Within ML-r²SCAN, a neutral Ga vacancy in Ca1 Ga1 Y1 (Pm-3m) (Ga-rich) is found to have a ΔE_f of 2.6 eV.
Within ML-r2SCAN+U, a neutral Ba vacancy in Ba8Co8O23 (I4mm) (Ba-rich) is found to have a ΔE_f of 9.0 eV.
A neutral Se vacancy in ordered LiAgTe₀.₅Se₁.₅ (C2) (Se-rich) was studied in ML-r2SCANh, where its ΔE_f equals 1.0 eV.
Within ML-r2SCAN+rVV10, a neutral O vacancy in Fe1 La2 Li1 O6 (R-3) (O-rich) is found to have a ΔE_f of 2.4 eV.